Compound  Space group  Functional  Estimated least direct gap [eV]
ordered Al0.75Ga0.25Sb  P-43m, #215  ML-r2SCANh  1.32
Ag4Li2In3Ga3O12  C2/m, #12  ML-HSE06  2.40